According to ML-r²SCAN, amorphous SiO2/HfO2 with an oxide layer of 50% Ce and 50% La, at 10.9×10¹⁴ cations/cm² (remark: a learned potential made the glass; this method failed a lab check; the HfO2 is largely crystalline) has a threshold voltage shift ΔV_th of -0.541 V.
At the ML-r²SCAN level, amorphous SiO2/HfO2 with an oxide layer of 75% Nb and 25% Po (remark: a learned potential made the glass; this method failed a lab check; the HfO2 is largely crystalline) shows a threshold voltage shift ΔV_th of -0.645 V.
According to ML-r²SCAN, the amorphous SiO₂/HfO₂ interface modified by an oxide layer of 50 at.% Gd and 50 at.% Ta on a cation basis (remark: a learned potential made the glass; this method failed a lab check; the HfO2 is largely crystalline) has a threshold voltage shift ΔV_th of -0.209 V.
At the ML-r²SCAN level, amorphous SiO2/HfO2 with an oxide layer of 75% Tl and 25% Ge (remark: a learned potential made the glass; this method failed a lab check; the HfO2 is largely crystalline) shows a threshold voltage shift ΔV_th of -1.059 V.
According to ML-r²SCAN, the amorphous SiO₂/HfO₂ interface modified by an oxide layer of 75 at.% Nb and 25 at.% Ag on a cation basis (remark: a learned potential made the glass; this method failed a lab check; the HfO2 is largely crystalline) has a threshold voltage shift ΔV_th of -0.443 V.
At the ML-r²SCAN level, the amorphous SiO₂/HfO₂ interface modified by an oxide layer of 50 at.% Al and 50 at.% Ge on a cation basis (remark: a learned potential made the glass; this method failed a lab check; the HfO2 is largely crystalline) shows a threshold voltage shift ΔV_th of 0.121 V.
At the ML-r²SCAN level, the amorphous SiO₂/HfO₂ interface modified by an oxide layer of 75 at.% In and 25 at.% Be on a cation basis (remark: a learned potential made the glass; this method failed a lab check; the HfO2 is largely crystalline) shows a threshold voltage shift ΔV_th of -0.110 V.
At the ML-r²SCAN level, the amorphous SiO₂/HfO₂ interface modified by an oxide layer of 75 at.% Pm and 25 at.% Sr on a cation basis (remark: a learned potential made the glass; this method failed a lab check; the HfO2 is largely crystalline) shows a threshold voltage shift ΔV_th of -0.748 V.